All results below come from a machine-learned surrogate that estimates what the named method would give; none is a calculation or measurement. Some random noise has been added.

Result for the Cd(0001)/baddeleyite-type ZrO2(111) junction incorporating 4.7 atoms of B per square nanometre (remark: not checked against measurements), ML-r2SCAN level, film-substrate work of separation (including relaxation, with the impurity remaining on the surface where it is more stable): 0.1 J/m2.
If ML-HSE06 is used for the nearest-neighbour configuration of an empty S lattice site and one Ni atom in an interstitial position in ZnS (F-43m), the resulting neutral binding energy (referenced to the two isolated neutral defects, positive if pairing is favoured) is about 2.30 eV.
For reference, the ML-r2SCAN work of separation (relaxed, with the impurity staying on whichever surface gives the lower energy) for an interface holding 11.7 S atoms per square nanometre between Sc(0001) and In2O3(110) (bixbyite structure) (remark: not checked against measurements) is 4.3 J/m².
Density functional theory with ML-r2SCAN puts the work of separation after relaxation for Pb(111) in contact with Sr-ended cubic perovskite-type SrVO3(001) across an interface containing an amount of Cl equivalent to 0.56 ML (remark: not checked against measurements) at about 0.1 J/m2.
[ML-r2SCAN] The segregation energy for an interstitial Cr atom at the interface of Si(111) with an overlayer of Zr2Si (remark: an idealized interface) is about -2.0 eV.
The ML-r2SCAN functional places the segregation energy for substitutional Zn sitting between the amorphous Lu0.8Ti0.2O1.6 film and the Si(001) surface (remark: an idealized interface; a learned potential made the glass) at -0.33 eV.
ML-HSE06 puts the binding energy for orthorhombic Si2N2O with P on the N sublattice sitting right next to a single Cr interstitial (remark: all defects neutral) at about 1.4 eV.
The ML-HSE06 data give the pair binding energy (energy of the isolated neutral defects minus that of the neutral pair) for the nearest-neighbour configuration of As occupying one Ge site and a substitutional Ta atom in Ge (Fd-3m) as 1.0 eV.
Our ML-r2SCAN estimate of the work of separation for an overlayer of Rh(111) on monoclinic tungsten trioxide-type WO3(010) with F at a dose of 3.6e14 cm^-2 at the buried interface (remark: not checked against measurements) is 0.68 J/m².
ML-r2SCAN predicts the interface segregation energy (lowest-energy interface site minus semiconductor bulk site) for Mg occupying one Si site at the buried interface of Nb-covered Si(110) (remark: an idealized interface) to be about -2.5 eV.
The vacancy-dopant cluster binding energy (amount by which the neutral cluster lies below all its isolated neutral parts) for a cluster of one Se and one C substituted next to a vacancy in Ge (Fd-3m), according to ML-HSE06, is 2.3 eV.
Evaluating the segregation energy per atom (most stable interface position minus a position inside the semiconductor) for an interstitial C atom at the boundary between Ge(111) and a film of Yb3Ge5 (AlB2 type with ordered vacancies) (remark: an idealized interface) with ML-r2SCAN gives -2.3 eV.
In this work, the neutral-state binding energy for the Ge vacancy and Na at a site normally held by Ge side by side in Ge at the ML-HSE06 level is about 2.7 eV.
In this work, the solute segregation energy (energy with the dopant at its preferred interface site less that with it in the semiconductor) for the Mo3Ge/Si(111) interface with N on the Si sublattice (remark: an idealized interface) at the ML-r2SCAN level is -2.10 eV.
Checked the ML-HSE06 pair binding energy (neutral charge states, negative if unbound) for one Re atom in place of a host Ge atom as a nearest neighbour of the Ga_Si substitutional defect in SiGe and got 0.2 eV.
Turning to orthorhombic Si2N2O containing one Cu atom in place of a host N atom and Fe at a site normally held by Si as nearest neighbours, the ML-HSE06 neutral-pair binding energy (positive when the pair is more stable than its separate neutral parts) amounts to about 3.13 eV.
The ML-r2SCAN number for the interfacial segregation energy of interstitial Hf placed at the amorphous Zn0.7Zr0.3O1.3-on-Si(001) interface (remark: an idealized interface; a learned potential made the glass) is about -2.17 eV.
